Values estimated by a neural network

[ML-r²SCAN] HfCa₂Ir [Pmm2, no. 25]: plasma frequency ω_p = 2.91 eV
[ML-r²SCAN] Tm₂Cr₄Fe₃C₃ [C2/c, no. 15]: plasma frequency ω_p = 1.26 eV
[ML-r²SCAN] HfNbMnIr [F4̄3m, no. 216]: plasma frequency ω_p = 3.58 eV
[ML-r²SCAN] MgCuAs₆ [Cmmm, no. 65]: plasma frequency ω_p = 4.49 eV